These notes report only estimates from a machine-learned model of what the named methods would give, not calculations or measurements. Some random noise has been added.

The entry for the Ru (hcp)/SiGe(110) heterointerface hosting a substitutional Te atom (remark: an idealized interface) records the ML-estimated r2SCAN best-site segregation energy (interface minus semiconductor interior) as -2.70 eV.
With ML-estimated HSE06, the defect-pair binding energy (all species neutral, positive for attraction) for a defect pair in SiGe, ordered as zinc blende (the real alloy is random) with the Nb interstitial next to the Sc_i defect is 1.7 eV.
The value we adopt for the ML-estimated HSE06 total vacancy-dopant binding energy of a complex of one vacancy and three Al and one Se on adjoining lattice sites in germanium (remark: all defects neutral) is 4.02 eV.
Evaluating the pairwise binding energy for an interstitial S atom adjacent to interstitial Mn in BN (P63/mmc) (remark: all defects neutral) with ML-estimated HSE06 gives about 3.0 eV.
At the ML-estimated HSE06 level, the defect binding energy (pair and separate parts all uncharged, positive means bound) for Sb occupying one O site paired with P on the O sublattice at nearest-neighbour distance in rock-salt MgO is about 1.8 eV.
What does ML-estimated r2SCAN give for the segregation energy (best interface site versus semiconductor bulk, negative values favour pile-up) of N at a site normally held by Si at the interface of Nb3Ge (A15) on Si(001) (remark: an idealized interface)? about -2.79 eV.
Using ML-estimated HSE06, we find that the neutral-pair binding energy (positive when the pair is more stable than its separate neutral parts) for a single Be atom replacing Ge directly beside one Co atom in place of a host Si atom in SiGe is 0.4 eV.
ML-estimated HSE06 puts the neutral binding energy (referenced to the two isolated neutral defects, positive if pairing is favoured) for Ba on the Al sublattice as a nearest neighbour of Cl occupying one N site in wurtzite AlN at 5.0 eV.
Checked the ML-estimated r2SCAN dopant segregation energy (positive if the dopant prefers the semiconductor interior to every interface site) for Sb on the Si sublattice where Rh2Ge meets Si(001) (remark: an idealized interface) and got -1.0 eV.
Density functional theory with ML-estimated r2SCAN puts the relaxed separation energy per unit area for Ni(001) bonded to TiO2-ended cubic perovskite-type SrTiO3(001) with a sheet density of 1.1e15 B atoms per cm² in between (remark: not checked against measurements) at 2.2 J/m².
If ML-estimated HSE06 is used for substitutional P on the N site and the H_i defect on neighbouring sites in wurtzite AlN, the resulting pair binding energy (energy of the isolated neutral defects minus that of the neutral pair) is 1.3 eV.
Modelling the defect in Si (Fd-3m) made by adding Na at an interstitial site to the Ge2V cluster with ML-estimated HSE06, one finds that the incremental binding energy (separate cluster and interstitial minus the combined complex, all neutral) is 2.37 eV.
Next is the nearest-neighbour configuration of the C_W substitutional defect and N at a site normally held by Se in bulk 2H-WSe2, where ML-estimated HSE06 puts the pair dissociation energy (energy needed to split the neutral pair into isolated neutral defects) at 0.1 eV.
For the binding energy for SiGe containing substitutional Ba on the Ge site and one Mg atom in place of a host Ge atom as nearest neighbours (remark: all defects neutral), the ML-estimated HSE06 value is 2.24 eV.
